Estimated by a model fitted to DFT

| crystal | symmetry | system | functional | result |
|---|---|---|---|---|
| polar orthorhombic HfO₂ | Pca2₁, No. 29 | defect pair of carbon substituting for oxygen and sulfur substituting for oxygen | surrogate HSE06 | binding energy of the complex for C(O)⁴⁺ + S(O)⁰ -> (C(O)–S(O))⁴⁺ (positive means attraction) 1.22 eV |
| 4H-SiC | - | defect pair of germanium substituting for carbon and zinc substituting for carbon | surrogate HSE06 | binding energy of the complex for Fermi energy at the valence band edge (positive means attraction) 0.43 eV |
| w-AlN | - | defect pair of tellurium substituting for nitrogen and yttrium substituting for aluminum | ML-estimated HSE06 | binding energy of the complex for Te(N)²⁺ + Y(Al)⁰ -> (Te(N)–Y(Al))²⁺ (positive means attraction) 0.51 eV |
| zinc-blende BN | - | defect pair of gallium substituting for boron and a hydrogen interstitial | estimated HSE06 | binding energy of the complex for Fermi energy at the conduction band edge (positive means attraction) 0.61 eV |
| bixbyite In₂O₃ | Ia-3, No. 206 | defect pair of silicon substituting for indium and a nitrogen interstitial | ML-HSE06 | binding energy of the complex for neutral pair from neutral constituents (positive means attraction) 1.76 eV |